{"formula": "triclinic barium bismuth iron oxide (BaBiFeO4)", "sg": "P-1", "xc": "ML-r2SCAN+U shifted to the HSE06 gap", "onset of direct absorption at 10 per μm [eV]": 4.28}
{"formula": "Ga(010)/Sr2TiO4(001) (K2NiF4 type) stack", "xc": "ML-r2SCAN+rVV10", "remark": "this method failed a lab check", "contact angle [degrees]": 104}